Surrogate-model predictions

{"formula": "baddeleyite (zirconium oxide)", "case": "Cu at the Zr position next to La at the Zr position (Cu(Zr)–La(Zr))", "xc": "surrogate DFT-HSE06", "binding energy (> 0 is attractive) for Cu(Zr)′′ + La(Zr)′ -> (Cu(Zr)-La(Zr))′′′ [eV]": 0.22}
{"formula": "diamond cubic elemental silicon", "case": "substitutional Ag atom next to a Be interstitial (Ag(Si)–Be(i))", "xc": "ML-estimated DFT-HSE06", "remark": "shallow levels aren't counted", "transition level ε(0/+) measured from the VBM [eV]": 0.34}
{"formula": "α-gallium mononitride", "case": "Na at the Ga position next to Sn at the Ga position (Na(Ga)–Sn(Ga))", "xc": "ML-DFT-HSE06", "remark": "shallow levels aren't counted", "transition level ε(-/0) measured from the VBM [eV]": 0.76}
{"formula": "θ-aluminium oxide", "sg": "C2/m", "case": "Hf at the Al position next to Se at the O position (Hf(Al)–Se(O))", "xc": "ML-estimated DFT-HSE06", "binding energy (> 0 is attractive) for neutral defects [eV]": 0.38}
{"formula": "4H-carborundum", "sg": "P6_3mc", "case": "Cl at the C position next to F at the C position (Cl(C)–F(C))", "xc": "ML-DFT-HSE06", "binding energy (> 0 is attractive) for neutral defects [eV]": 1.91}
{"formula": "HfZrO4", "sg": "Pc", "case": "W on Hf's site next to Zn on Zr's site, an ordered alloy", "xc": "ML-DFT-HSE06", "remark": "shallow levels aren't counted", "transition level ε(4-/3-) measured from the VBM [eV]": 5.24}
{"formula": "polar orthorhombic hafnium dioxide", "case": "N diffusing interstitially, charge state +3", "xc": "surrogate DFT-r2SCAN", "migration barrier [eV]": 0.9}
{"formula": "α-calcium difluoride", "case": "Si at the Ca position next to Te at the F position (Si(Ca)–Te(F))", "xc": "ML-predicted DFT-HSE06", "remark": "shallow levels aren't counted", "transition level ε(3+/5+) measured from the VBM [eV]": 1.86}
{"formula": "wurtzite aluminium nitride", "sg": "P6_3mc", "case": "Ca at the Al position next to Nb at the Al position (Ca(Al)–Nb(Al))", "xc": "surrogate DFT-HSE06", "remark": "shallow levels aren't counted", "transition level ε(-/0) measured from the VBM [eV]": 4.41}
{"formula": "La2O3", "sg": "P-3m1", "case": "Pd migration by the interstitial mechanism, hexagonal, charge +2", "xc": "ML-estimated DFT-HSE06", "migration barrier [eV]": 1.5}
{"formula": "β-gallia", "sg": "C2/m", "case": "Fe at the Ga position next to P at the O position (Fe(Ga)–P(O))", "xc": "ML-predicted DFT-HSE06", "binding energy (> 0 is attractive) for neutral defects [eV]": 0.36}
{"formula": "InGaZnO4", "sg": "P2/m", "case": "B on In's site next to F on O's site, an ordered alloy", "xc": "surrogate DFT-HSE06", "binding energy (> 0 is attractive) for Fermi level at the conduction band minimum [eV]": 0.62}
{"formula": "In2O3", "sg": "Ia-3", "case": "Se migration by the vacancy mechanism, bixbyite, on O's site, paired with a vacancy of O, charge +2", "xc": "ML-DFT-r2SCAN", "migration barrier [eV]": 2.13}